Surrogate-model predictions

[surrogate r²SCAN+rVV10] film of Fm-3m PbSe(110) on Imma Zn2SnO4(101) [spinel (111)]: interfacial work of separation = 1.1 J m⁻²
[surrogate r²SCAN+rVV10] film of P63/mmc Ti(10-11) on Fm-3m Ac(100): interfacial work of separation = 2.3 J m⁻²